Q: What does ML-r2SCAN shifted to the HSE06 gap give for Ca3Bi2TeO9 (space group P-3c1)?
A: The Abbe number is 21.8.

Q: What does ML-r2SCAN shifted to the HSE06 gap give for rhombohedral Rb6Be4O(CO3)6 (space group R-3, No. 148)?
A: The Abbe number is 72.

Task: estimate the ML-r2SCAN+rVV10 shifted to the HSE06 gap result for triclinic C16H12N2O4S (space group P-1, No. 2).
Answer: Abbe number 11.8

Q: What does ML-r2SCAN shifted to the HSE06 gap give for Ba3SrTeO10 (space group P-1)?
A: The Abbe number is 47.1.

Task: estimate the ML-r2SCAN+U shifted to the HSE06 gap result for orthorhombic Sc(S2O5)(HSO3) (space group Pnma, No. 62).
Answer: Abbe number 38.1

Task: estimate the ML-r2SCAN+rVV10 shifted to the HSE06 gap result for triclinic C12H13N3O2Se (space group P-1, No. 2).
Answer: Abbe number 16.7

Task: estimate the ML-r2SCAN+rVV10 shifted to the HSE06 gap result for NaLiCaBr4 (space group Imma).
Answer: Abbe number 35.6

Q: What does ML-r2SCAN shifted to the HSE06 gap give for tetragonal sodium amide (space group I-4, No. 82)?
A: The Abbe number is 30.4.

Task: estimate the ML-r2SCAN shifted to the HSE06 gap result for hexagonal Ba5(AsO4)3Br (space group P63/m, No. 176).
Answer: Abbe number 49.5

Task: estimate the ML-r2SCAN+rVV10 shifted to the HSE06 gap result for C12H10N2Te2Ga (space group P-1).
Answer: Abbe number 7.6

Task: estimate the ML-r2SCAN shifted to the HSE06 gap result for tetragonal Fr2CoH5 (space group I4mm, No. 107).
Answer: Abbe number 24.2

Task: estimate the ML-r2SCAN shifted to the HSE06 gap result for trigonal NaVSO6 (space group P-31c, No. 163).
Answer: Abbe number 7.9

Task: estimate the ML-r2SCAN+rVV10 shifted to the HSE06 gap result for C2H7N4SBr (space group P-1).
Answer: Abbe number 23.6

Task: estimate the ML-r2SCAN+rVV10 shifted to the HSE06 gap result for hexagonal neptunium trichloride (space group P63/m, No. 176).
Answer: Abbe number 37.3

Task: estimate the ML-r2SCAN shifted to the HSE06 gap result for rhombohedral Sr3ScRhO6 (space group R-3c, No. 167).
Answer: Abbe number 29.2

Q: What does ML-r2SCAN shifted to the HSE06 gap give for monoclinic Yb3Tl3Bi16I2O32 (space group C2/c, No. 15)?
A: The Abbe number is 21.9.

Task: estimate the ML-r2SCAN+U shifted to the HSE06 gap result for Fr2NaCoF6 (space group C2/m).
Answer: Abbe number 46.9

Task: estimate the ML-r2SCAN+rVV10 shifted to the HSE06 gap result for monoclinic Na2Mg3Cl8 (space group C2/m, No. 12).
Answer: Abbe number 52.1

Task: estimate the ML-r2SCAN shifted to the HSE06 gap result for rhombohedral K2SrBe2F8 (space group R-3m, No. 166).
Answer: Abbe number 122

Task: estimate the ML-r2SCAN+rVV10 shifted to the HSE06 gap result for CaAgNpS4 (space group Imma).
Answer: Abbe number 8.0

Task: estimate the ML-r2SCAN shifted to the HSE06 gap result for triclinic CsIn(SO4)2 (space group P-1, No. 2).
Answer: Abbe number 70

Task: estimate the ML-r2SCAN shifted to the HSE06 gap result for monoclinic KLiMg2Si4O10F2 (space group C2/m, No. 12).
Answer: Abbe number 87

Q: What does ML-r2SCAN shifted to the HSE06 gap give for orthorhombic strontium pyroborate (space group P212121, No. 19)?
A: The Abbe number is 66.

Task: estimate the ML-r2SCAN+rVV10 shifted to the HSE06 gap result for rhombohedral Cu2Ge2Te3 (space group R-3m, No. 166).
Answer: Abbe number 6.7